ML estimates for known or invented materials:

crystal  space group  system  functional  formation enthalpy [eV]
Ba4PrSbO4  I4/m  neutral O vacancy, O-rich  ML-r2SCAN+rVV10  6.61
Ag$_2$CdSe$_4$Sn  Pmn2$_1$  V$_{Se}$[0], Se-rich conditions  ML-r2SCAN+rVV10  1.60
CsN$_2$Ta  Fd$\bar{3}$m  V$_{N}$[0], N-rich conditions  ML-r²SCAN  4.24
CaSb2Te4  R-3m  neutral Sb vacancy, Sb-rich  ML-r2SCAN+rVV10  1.35
Mg$_2$N$_3$Nb  C2/c  V$_{N}$[0], N-rich conditions  ML-r²SCAN  3.55
Al3Cd4Cu3Te2Se9  P1  neutral Se vacancy, Se-rich  ML-r²SCAN  2.53
Ba$_3$Ir$_2$N$_4$O$_9$W$_4$  P3  V$_{Ba}$[0], Ba-rich conditions  ML-r²SCAN  5.16
LiSn2Se3  Immm  neutral Li vacancy, Li-rich  ML-r2SCAN+rVV10  2.07
Cr$_7$O$_{24}$Te  P1  V$_{O}$[0], O-rich conditions  ML-r²SCAN  0.78
GaGe$_2$O$_3$  Immm  V$_{Ge}$[0], Ge-rich conditions  ML-r2SCAN+rVV10  -0.12
P$_2$RuZr  Cm  V$_{P}$[0], P-rich conditions  ML-r²SCAN  2.26
Ba$_2$NdO$_6$Ta  I4/m  V$_{O}$[0], O-rich conditions  ML-r²SCAN  6.92
Ni$_2$Rh$_4$Sb$_2$Si  P4/nmm  V$_{Rh}$[0], Rh-rich conditions  ML-r²SCAN  0.81
CuPd$_2$U  P6$_3$/mmc  V$_{U}$[0], U-rich conditions  ML-r²SCAN  2.70
TaPd3Au4  C2/m  neutral Au vacancy, Au-rich  ML-r²SCAN  0.85
AuNbRbSe$_4$Tl  P2$_1$  V$_{Au}$[0], Au-rich conditions  ML-r²SCAN  1.17
Y5CuTe4  I4/m  neutral Te vacancy, Te-rich  ML-r²SCAN  4.21
Ga2GeO5  Pnnm  neutral Ge vacancy, Ge-rich  ML-r²SCAN  9.63
Ba$_2$CuO$_6$Sb  Fm$\bar{3}$m  V$_{O}$[0], O-rich conditions  ML-r²SCAN  1.02
BrHg$_2$Sb$_3$  C2/c  V$_{Br}$[0], Br-rich conditions  ML-r²SCAN  1.99
Ba$_2$CoS$_6$Te  C2/c  V$_{S}$[0], S-rich conditions  ML-r2SCAN+U  0.16
Ca$_2$Ga$_2$N$_4$Sr  C2/c  V$_{Sr}$[0], Sr-rich conditions  ML-r2SCAN+rVV10  5.23
Co$_2$Fe  Fd$\bar{3}$m  V$_{Fe}$[0], Fe-rich conditions  ML-r²SCAN  1.92
CdFe$_4$MgO$_{16}$S$_4$  Pmmn  V$_{Mg}$[0], Mg-rich conditions  ML-r2SCAN+U  5.30